Ba2CuMn (Amm2), (001) surface / ML-RPBE / RPBE-calculated sulfur adsorption energy ΔE_S*: -2.82 eV
AlAs9B2Ba6Sr3 (#7) / ML-DFT-HSE06 / G-modulus: 21.0 GPa
La9P5S6Sc6Se4 (#166) / ML-r2SCAN+rVV10 / ΔHf: -2.12 eV per atom
Pd2Cu2F7 (P-1) / ML-DFT-r2SCAN / bulk modulus: 49.4 GPa
GaN covered by a-Mg0.8Al0.2O1.1 / ML-r2SCAN with hybrid band edges (remark: a learned potential made the glass; this method failed a lab check) / electron injection barrier: 1.25 eV
O-terminated diamond(110)/ZrNi3 interface / ML-r2SCAN with HSE06 band edges (remark: this method failed a lab check) / n-SBH: 3.65 eV
film of hexagonal BN(0001) on CaFe2O4-type SrY2O4(100) / ML-r2SCAN+rVV10 with HSE06 band edges / valence band step from SrY2O4 to BN: -1.75 eV
Ba4CaTe5 (R-3m) / ML-r2SCAN+rVV10 / ΔHf: -2.06 eV per atom